SrLi2Te2 (Pnma)
functional: ML-r²SCAN + spin-orbit coupling
conduction-band spin splitting: 0 meV

Sc2In2Te (R-3m)
functional: ML-r2SCAN
imaginary part of the interband dielectric function at 5 eV: 8.1

Mo2C/Si (111), with Sc segregated at the interface
functional: ML-r²SCAN with HSE06 band edges
remark: this method failed a lab check
p-type Schottky barrier: 0.8 eV

Ag2CdTeSe2S2 (C2)
functional: ML-r2SCAN
maximum longitudinal piezoelectric strain coefficient: 32 pC/N

CaMnGe (P4/nmm), evaluated at temperature T = 300 K
functional: ML-r²SCAN+rVV10
lattice thermal conductivity including grain-boundary scattering (100 nm grains): 5 W m⁻¹ K⁻¹

Lu5W2O12 (Pmn21)
functional: ML-r²SCAN+U
vibrational contribution to the free energy at 600 K: -63 meV per atom

Ca9AlBi2P5 (I-42d), evaluated at temperature T = 300 K
functional: ML-r²SCAN+rVV10
median mean free path of heat-carrying phonons: 28 nm

GeNb2O6 (C2/c), Zr_Nb center
functional: ML-r²SCAN, against HSE06's band edges
deepest defect level measured from the nearest band edge: 0.8 eV

Cs2SrNpTe4 (P2/m)
functional: ML-r²SCAN+rVV10 shifted to the HSE06 gap
E_onset (direct absorption, α = 10/μm): 1.9 eV

Sc2Nb2In4AgPt15 (Cmmm)
functional: ML-r2SCAN
crystal binding energy relative to isolated atoms: 5.7 eV per atom

CsUS3 (Pnma)
functional: ML-PBEsol+U, on the structure from r²SCAN, of the electrons alone, at long wavelengths
birefringence magnitude: 0.13

CaNiRh2Ag4 (R-3m)
functional: ML-r2SCAN
mean atomic volume: 17 Å3/atom

Ta2Ge3Ru (R-3m)
functional: ML-r2SCAN
elastic constant C11: 292 GPa

Cs2ZrAlBO6 (R-3m)
functional: ML-r²SCAN+rVV10
estimated electronic band gap E_g with SOC included: 4.0 eV

Mn2NiIr (Pmm2)
functional: ML-r2SCAN
θ_D: 382 K

C (0001) (P63/mmc)/Ba3W2O9 (01-12) (R-3c) interface
functional: ML-r²SCAN+rVV10
minimum interfacial distance: 3.0 angstrom